Machine-learning estimates for materials that may not exist (not first-principles results)

Calculations on Mg0.3125Zn0.6875O/Al0.375Ga0.625N on ZnO(10−10) with ML-HSE06 with spin–orbit coupling (remark: this method failed a lab check) yield a hole barrier from the first layer into the second of -0.05 eV. Calculations on In0.3125Al0.6875As0.5625P0.4375/Ge on GaAs(110) with ML-HSE06 with spin–orbit coupling (remark: this method failed a lab check) yield a hole barrier from the first layer into the second of -1.12 eV. Calculations on the Zn0.8125Mg0.1875S0.1875Te0.8125/InP1−xSbx (x = 0.3125) interface on Cd0.3125Mg0.6875Se0.5Te0.5(001) with ML-HSE06 with spin–orbit coupling (remark: this method failed a lab check) yield a hole barrier from the first layer into the second of -0.40 eV. Calculations on the CdSe1−xTex (x = 0.875)/HgxMg1−xTe (x = 0.5625) interface on CdTe(001) with ML-HSE06 with spin–orbit coupling (remark: this method failed a lab check) yield a hole barrier from the first layer into the second of -0.04 eV. With ML-HSE06 with spin–orbit coupling, we obtain for the InxGa1−xAs (x = 0.4375)/Zn0.5625Cd0.3125Mg0.125S0.3125Se0.4375Te0.25 interface on InP(001) (remark: this method failed a lab check) a hole barrier from the first layer into the second of 0.67 eV. Calculations on the InxGa1−xAs (x = 0.4375)/InAs interface on GaSb(001) with ML-HSE06 with spin–orbit coupling (remark: this method failed a lab check) yield a hole barrier from the first layer into the second of 0.19 eV. Calculations on the In0.1875Al0.6875Ga0.125As/AlxGa1−xP (x = 0.9375) interface on GaP(001) with ML-HSE06 with spin–orbit coupling (remark: this method failed a lab check) yield a hole barrier from the first layer into the second of 0.96 eV. Calculations on Al0.9375Ga0.0625Sb/Hg0.0625Zn0.9375Se0.125Te0.875 on ZnSe(110) with ML-HSE06 with spin–orbit coupling (remark: this method failed a lab check) yield a hole barrier from the first layer into the second of 0.55 eV. Calculations on the InAs1−xPx (x = 0.875)/In0.0625Al0.5Ga0.4375As0.375Sb0.625 interface on GaAs(001) with ML-HSE06 with spin–orbit coupling (remark: this method failed a lab check) yield a hole barrier from the first layer into the second of -0.81 eV. Calculations on GaAs0.3125Sb0.6875/AlAs on InAs(001) with ML-HSE06 with spin–orbit coupling (remark: this method failed a lab check) yield a hole barrier from the first layer into the second of 0.78 eV. With ML-HSE06 with spin–orbit coupling, we obtain for the InxAl1−xSb (x = 0.125)/Ge interface on InP(001) (remark: this method failed a lab check) a hole barrier from the first layer into the second of -0.19 eV. Calculations on the InxAl1−xSb (x = 0.6875)/AlxGa1−xSb (x = 0.75) interface on In0.5Ga0.5Sb(110) with ML-HSE06 with spin–orbit coupling (remark: this method failed a lab check) yield a hole barrier from the first layer into the second of 0.20 eV. Calculations on In0.5Al0.0625Ga0.4375As/In0.8125Ga0.1875As on AlAs0.625Sb0.375(001) with ML-HSE06 with spin–orbit coupling (remark: this method failed a lab check) yield a hole barrier from the first layer into the second of -0.13 eV. With ML-HSE06 with spin–orbit coupling, we obtain for the In0.125Ga0.875As0.1875Sb0.8125/AlAs1−xSbx (x = 0.9375) interface on InP0.6875Sb0.3125(001) (remark: this method failed a lab check) a hole barrier from the first layer into the second of 0.41 eV. With ML-HSE06 with spin–orbit coupling, we obtain for the In0.5Al0.1875Ga0.3125As/AlAs1−xSbx (x = 0.375) interface on InP(001) (remark: this method failed a lab check) a hole barrier from the first layer into the second of -0.02 eV. With ML-HSE06 with spin–orbit coupling, we obtain for the InxGa1−xAs (x = 0.5)/AlAs1−xSbx (x = 0.3125) interface on InP(001) (remark: this method failed a lab check) a hole barrier from the first layer into the second of 0.13 eV. With ML-HSE06 with spin–orbit coupling, we obtain for the GaAs1−xSbx (x = 0.3125)/GaAs0.75P0.125Sb0.125 interface on Ge(110) (remark: this method failed a lab check) a hole barrier from the first layer into the second of 0.33 eV. Calculations on the In0.1875Ga0.8125As0.1875P0.8125/ZnSe1−xTex (x = 0.25) interface on Zn0.6875Mg0.3125S(001) with ML-HSE06 with spin–orbit coupling (remark: this method failed a lab check) yield a hole barrier from the first layer into the second of 0.00 eV. With ML-HSE06 with spin–orbit coupling, we obtain for the Al0.8125Ga0.1875As0.5Sb0.5/Al0.375Ga0.625As0.6875Sb0.3125 interface on In0.25Al0.75As(001) (remark: this method failed a lab check) a hole barrier from the first layer into the second of -0.03 eV. Calculations on the ZnxCd1−xSe (x = 0.3125)/In0.0625Al0.9375As0.5625Sb0.4375 interface on GaSb(001) with ML-HSE06 with spin–orbit coupling (remark: this method failed a lab check) yield a hole barrier from the first layer into the second of -0.87 eV. Calculations on the AlxGa1−xP (x = 0.1875)/HgxZn1−xS (x = 0.375) interface on GaAs(001) with ML-HSE06 with spin–orbit coupling (remark: this method failed a lab check) yield a hole barrier from the first layer into the second of 0.64 eV. Calculations on the CdTe/In0.125Al0.375Ga0.5Sb interface on Zn0.5Cd0.5Te(001) with ML-HSE06 with spin–orbit coupling (remark: this method failed a lab check) yield a hole barrier from the first layer into the second of -0.53 eV. With ML-HSE06 with spin–orbit coupling, we obtain for the AlP1−xSbx (x = 0.0625)/GaAs1−xSbx (x = 0.3125) interface on GaSb(001) (remark: this method failed a lab check) a hole barrier from the first layer into the second of -0.65 eV. With ML-HSE06 with spin–orbit coupling, we obtain for In0.25Al0.375Ga0.375Sb/Al0.5625Ga0.4375Sb on In0.375Al0.625As(001) (remark: this method failed a lab check) a hole barrier from the first layer into the second of 0.19 eV.